Surrogate-model predictions

1. Ba (110)/olivine-structured BeAl$_2$O$_4$ (101) interface: estimated r²SCAN+rVV10 (remark: this method failed a lab check: a work of adhesion's change between two substrates) ideal work of separation 1.23 J m-2
2. TiO$_2$ (101) [I4$_1$/amd] with a Nb$_6$C$_5$ (110) overlayer: estimated r²SCAN+rVV10 (remark: this method failed a lab check: work of separation) ideal work of separation 2.13 J m-2
3. NdGa$_2$ (10$\bar{1}$1) with a Ti (10$\bar{1}$1) overlayer: estimated r²SCAN+rVV10 ideal work of separation 3.16 J m-2
4. cubic CdSe (110) with a Ru (10$\bar{1}$0) overlayer: estimated r²SCAN+rVV10 (remark: this method failed a lab check: work of separation) ideal work of separation 2.03 J m-2
5. V$_3$S (101) with a Ti$_5$Se$_4$ (100) overlayer: estimated r²SCAN+rVV10 ideal work of separation 1.8 J m-2
6. PtGe (011) with a SiTe$_2$ (01$\bar{1}$1) overlayer: estimated r²SCAN+rVV10 ideal work of separation 0.89 J m-2
7. Bi$_2$Te$_3$ (0001) with a Ru$_7$B$_3$ (0001) overlayer: estimated r²SCAN+rVV10 (remark: this method failed a lab check: work of separation) ideal work of separation 2.58 J m-2
8. Pa-3 RuTe2(110) on Fm-3m BaF2(110): estimated r²SCAN+rVV10 ideal work of separation 0.45 J m-2
9. P-1 Te3SeO8(001) on P42/mnm ZnF2(100): estimated r²SCAN+rVV10 ideal work of separation 0.32 J m-2
10. Fd-3m ZnAl2S4(100) on Fm-3m KCl(100): estimated r²SCAN+rVV10 ideal work of separation 0.21 J m-2
11. BaTiF$_6$ (01$\bar{1}$2) with a TaO$_2$ (100) overlayer: estimated r²SCAN+rVV10 (remark: this method failed a lab check: work of separation) ideal work of separation 1.05 J m-2
12. AlGaAs$_2$ (100) [zincblende (110)] with an YNi$_2$ (110) overlayer: estimated r²SCAN+rVV10 (remark: this method failed a lab check: work of separation) ideal work of separation 2.54 J m-2